{"formula": "Al3Cu2Te2Pd3S2", "sg": "I41/a", "xc": "ML-r2SCAN", "phonon free energy at 298 K [meV/atom]": -19}
{"formula": "SrCr2(V2O7)2", "sg": "P-1", "xc": "ML-r2SCAN", "phonon free energy at 298 K [meV/atom]": 51}
{"formula": "Ba4Ca3O7(NiO3)", "sg": "Amm2", "xc": "ML-r2SCAN+U", "phonon free energy at 298 K [meV/atom]": 8}
{"formula": "Nb5B6", "sg": "Cmmm", "xc": "ML-r2SCAN", "phonon free energy at 298 K [meV/atom]": 60}
{"formula": "LaYSi4Pd4", "sg": "Pmm2", "xc": "ML-r2SCAN", "phonon free energy at 298 K [meV/atom]": -17}
{"formula": "Cs3Ca2F7", "sg": "P4/mmm", "xc": "ML-r2SCAN", "phonon free energy at 298 K [meV/atom]": -26}
{"formula": "Ho3O4I", "sg": "Cmcm", "xc": "ML-r2SCAN", "phonon free energy at 298 K [meV/atom]": 9}
{"formula": "BiH2AsO3", "sg": "Pna21", "xc": "ML-r2SCAN", "phonon free energy at 298 K [meV/atom]": 81}
{"formula": "WMn3", "sg": "Pmmn", "xc": "ML-r2SCAN", "phonon free energy at 298 K [meV/atom]": -11}
{"formula": "TaKNi(CN)4", "sg": "P63/mmc", "xc": "ML-r2SCAN", "phonon free energy at 298 K [meV/atom]": 61}
{"formula": "C12H8ZrO10", "sg": "P-1", "xc": "ML-r2SCAN+rVV10", "phonon free energy at 298 K [meV/atom]": 160}
{"formula": "SrMg2V2S8", "sg": "R-3", "xc": "ML-r2SCAN", "phonon free energy at 298 K [meV/atom]": -3}
{"formula": "BeSc2S4", "sg": "Fd-3m", "xc": "ML-r2SCAN", "phonon free energy at 298 K [meV/atom]": 17}
{"formula": "LiTaWO6", "sg": "R3", "xc": "ML-r2SCAN", "phonon free energy at 298 K [meV/atom]": 44}
{"formula": "RbErTe4", "sg": "P4/nbm", "xc": "ML-r2SCAN+rVV10", "phonon free energy at 298 K [meV/atom]": -70}
{"formula": "Ba3As4", "sg": "Fdd2", "xc": "ML-r2SCAN+rVV10", "phonon free energy at 298 K [meV/atom]": -56}
{"formula": "MgSb2S4", "sg": "C2/m", "xc": "ML-r2SCAN+rVV10", "phonon free energy at 298 K [meV/atom]": -15}
{"formula": "Sr2TiV2HgS5O5", "sg": "P-1", "xc": "ML-r2SCAN", "phonon free energy at 298 K [meV/atom]": 8}
{"formula": "ordered Ba0.5Ca1.5Si", "sg": "Pmc21", "xc": "ML-r2SCAN", "phonon free energy at 298 K [meV/atom]": -30}
{"formula": "KNaSb2O6", "sg": "R-3", "xc": "ML-r2SCAN", "phonon free energy at 298 K [meV/atom]": 37}
{"formula": "AgCuIn2Sr2S8", "sg": "P-1", "xc": "ML-r2SCAN", "phonon free energy at 298 K [meV/atom]": -24}
{"formula": "CrNbO4", "sg": "I41md", "xc": "ML-r2SCAN", "phonon free energy at 298 K [meV/atom]": 53}
{"formula": "CuZnSnO4", "sg": "Imma", "xc": "ML-r2SCAN", "phonon free energy at 298 K [meV/atom]": 37}
{"formula": "CuBe2GaS4", "sg": "I-42m", "xc": "ML-r2SCAN", "phonon free energy at 298 K [meV/atom]": 27}
{"formula": "Li3InO3", "sg": "P-31c", "xc": "ML-r2SCAN", "phonon free energy at 298 K [meV/atom]": 51}
{"formula": "Li2Hf6O13", "sg": "C2/m", "xc": "ML-r2SCAN", "phonon free energy at 298 K [meV/atom]": 40}
{"formula": "PbLaO2Cl", "sg": "Cmcm", "xc": "ML-r2SCAN", "phonon free energy at 298 K [meV/atom]": -14}
{"formula": "Ca3CeTa2N4", "sg": "P-3m1", "xc": "ML-r2SCAN", "phonon free energy at 298 K [meV/atom]": 18}
{"formula": "Ag4ZrS4", "sg": "I-42m", "xc": "ML-r2SCAN", "phonon free energy at 298 K [meV/atom]": -43}
{"formula": "YInTeSe", "sg": "R3m", "xc": "ML-r2SCAN+rVV10", "phonon free energy at 298 K [meV/atom]": -66}
{"formula": "In4Ga4Au2S13", "sg": "P2/m", "xc": "ML-r2SCAN+rVV10", "phonon free energy at 298 K [meV/atom]": -16}
{"formula": "GdOCl", "sg": "P-1", "xc": "ML-r2SCAN+rVV10", "phonon free energy at 298 K [meV/atom]": 1}